| crystal | functional | remark | work of separation W_sep [J m⁻²] |
|---|---|---|---|
| Im-3m Cr(111) on P63/mmc Cr2AlC(0001), fit 3 | ML-r²SCAN+rVV10 | this method failed a lab check | 4.52 |
| film of hexagonal NbN (10-10) on NiO (100) | ML-r²SCAN+rVV10 | this method failed a lab check | 2.47 |
| film of AcH₂ (111) on RbTbSe₂ (11-20), lattice match 4 | ML-r²SCAN+rVV10 | this method failed a lab check | 0.71 |
| film of Cu₃Au (100) on Lu₂SiO₅ (10-1) | ML-r²SCAN+rVV10 | this method failed a lab check | 1.11 |
| film of Ni₂In₃ (01-11) on Pa (110) | ML-r²SCAN+rVV10 | this method failed a lab check | 2.57 |
| film of TmN (100) on BaSnO₃ (100) | ML-r²SCAN+rVV10 | this method failed a lab check | 1.76 |
| P63mc CdBr2(0001) [4H polytype] on P42/mnm SnO2(100) | ML-r²SCAN+rVV10 | this method failed a lab check | 0.21 |
| film of MoP (0001) on hexagonal MoTe₂ (0001) | ML-r²SCAN+rVV10 | this method failed a lab check | 1.83 |
| film of Ca₃SnO (110) on SrBi₂O₄ (100) | ML-r²SCAN+rVV10 | this method failed a lab check | 0.67 |
| film of BaMgF₄ (010) on ZnSnP₂ (101) | ML-r²SCAN+rVV10 | this method failed a lab check | 0.37 |
| Fm-3m Xe(100) on Fm-3m CaS(100) | ML-r²SCAN+rVV10 | this method failed a lab check | 0.16 |
| C2/m NbTe2(20-1) on F-43m GaSb(100) | ML-r²SCAN+rVV10 | this method failed a lab check | 0.46 |